These calculated values have been blurred a little, so none is exact.

The predicted pairing energy (energy released on pairing) for neutral pair from neutral constituents for the Ga-vacancy pair (Ga_Zr–V_O) in monoclinic ZrO2 (P21/c), using approximate HSE06, is about 3.70 eV.
In this work, the ΔSBH for electrons for Al_Si at the a-Ti0.50Si0.50/Si contact (sample 23, plane 1, site 1, neighbours: 1 Ti, 4 Si) at the approximate HSE06 (VASP, unrelaxed, spin: True) level is about 0.03 eV.
As for substitutional Pb on the Ge site at the GaAs/Ge(110) interface (at a coverage of 1.46 × 10¹⁴ atoms cm⁻²), the band line-up shift (GaAs minus Ge) with approximate HSE06 comes out at about 0.04 eV.
Within the approximate HSE06 + SOC approximation, the conduction-band offset (In0.0625Ga0.9375As0.3125Sb0.6875 minus GaSb) for GaSb/In0.0625Ga0.9375As0.3125Sb0.6875, (001) orientation, at the in-plane lattice constant of InAs takes the value -0.23 eV.
When C migration by the vacancy mechanism in TiO2 (P42/mnm, rutile, on O's site, paired with a vacancy of O, charge 0) (remark: The test that the top is a first-order saddle didn't settle) is treated with approximate r2SCAN, the maximum E_saddle among steps that move the dopant is 1.02 eV.
At the approximate HSE06 + SOC level, the ΔSBH for electrons for P_Si at the a-Ti0.50Si0.50/Si contact (sample 10, plane 1, site 2, neighbours: 2 Ti, 2 Si) is -0.15 eV.
The approximate r2SCAN+rVV10 with HSE06 band edges valence-band offset (BiTeI minus HfSe2) for the HfSe2/BiTeI vdW heterojunction (remark: this method failed a lab check: barrier for holes) is -0.35 eV.
As for the Al-O pair (Al_Si–O_N) in sinoite (Si2N2O), the lowest energy found at a separation of 3.9 Å relative to the nearest-neighbor pair (charge state 0) with approximate r2SCAN comes out at about 1.20 eV.
At the approximate HSE06 level, the pairing energy (energy released on pairing) for neutral pair from neutral constituents for the Ca-Si pair (Ca_La–Si_Al) in rhombohedral perovskite LaAlO3 is about 5.08 eV.
Result for Al in place of Ga or In at the interface of In0.5Ga0.5P on GaAs(001) (1.56×10¹⁴ per cm²), approximate r2SCAN level, segregation energy from bulk GaAs: about -0.10 eV.
Within the approximate r2SCAN+rVV10 with HSE06 band edges approximation, the conduction-band offset (WTe2 minus MoTe2) for the WTe2/MoTe2 vdW heterojunction takes the value about -0.03 eV.
